Neural-network predictions for real and hypothetical materials:

At the ML-r2SCAN+rVV10 with HSE06 band edges level, fcc Cu(100)/monoclinic Lu₂SiO₅(101̄) (remark: this method failed a lab check) shows an electron barrier of 2.27 eV.
At the ML-RPBE level, the (100) surface of cubic BZO (BaZrO₃) in Pm3̄m, No. 221 shows an adsorption energy of C by RPBE of 4.50 eV.
At the ML-r2SCAN+U and HSE06 level, rhombohedral C₃H₉AlO₉ in R3̄, No. 148 shows a static dielectric constant of 4.14.
According to ML-HSE06 hybrid DFT, rhombohedral O₈P₂SnSr in R32, No. 155 has a formation energy of -2.46 eV per atom.
According to ML-r2SCAN meta-GGA, tetragonal Al₁₅Ca₄Ga₁₅Pd₄ in I4̄m2, No. 119 has a shear modulus of 41.3 GPa.
According to ML-r2SCAN meta-GGA, rhombohedral Ce₂FeRu₃ in R3̄m, No. 166 has a shear modulus of 25.1 GPa.
According to ML-r2SCAN+rVV10, amorphous Si-Sr-B-O-N (cation ratio Si:Sr:B = 51:36:13, N/(N+O) = 0.54) (remark: a learned potential made the glass) has a Young's modulus of 86 GPa.
At the ML-r2SCAN+rVV10 level, amorphous B₀.₉₄₄N₀.₀₅₆:H (29 at.% H, ρ = 2.274 g/cm³) (remark: a learned potential made the glass) shows a Young's modulus of 315 GPa.
According to ML-r2SCAN meta-GGA, orthorhombic Au₁₃F₂₈InMn(015) in Immm, No. 71 has a work function of 6.53 eV.
According to ML-HSE06 hybrid DFT, a Hᵢ center in rhombohedral In₆O₁₂W in R3̄, No. 148 (remark: further charges may be stable) has a transition level above valence band (+1/0) of 3.61 eV.
According to ML-r2SCAN+rVV10, the (110) surface of NaIr4PdAl2Sn in P4mm has a work function of 4.43 eV.
At the ML-r2SCAN meta-GGA level, amorphous W–Zn–Ta (49 at.% W, 26 at.% Zn and 25 at.% Ta) (remark: a learned potential made the glass) shows a density of 15.58 g/cm³.